Estimates, from a fitted model

Each compound, then its ML-estimated ΔH_f [eV/atom]
Er$_{4}$Sc$_{3}$Al$_{3}$Ge$_{4}$O$_{23}$ = -3.3
YLuSi2O7 = -3.6
CrSn$_{6}$ = -0.02
Ag$_{3}$SbW$_{3}$Se$_{9}$ = -0.33
Mg$_{3}$Ti$_{2}$O$_{7}$ = -3.2
Zn$_{7}$Cd$_{2}$TeSe$_{8}$ = -0.79
Rb3InH6 = -0.22
PrRhS$_{3}$ = -1.5